Estimates for ideal, clean interfaces

Nb4O5(201)/TlErS2(0001) | ML-estimated r2SCAN+rVV10 (remark: this method failed a lab check: work of separation) | work of separation: 0.51 J/m²
Fm-3m Co(111) on I41/amd BaCu2O2(100) | ML-estimated r2SCAN+rVV10 (remark: this method failed a lab check: work of separation) | work of separation: 1.36 J/m²